Formula & Symmetry & Method & Formation energy [eV/atom] \\
\hline
Mg3CrC (magnesium chromium carbide) & P4/mmm & ML-r2SCAN & 0.03 \\
Bi2SrO4 (bismuth strontium oxide) & I4cm & ML-r2SCAN & -1.75 \\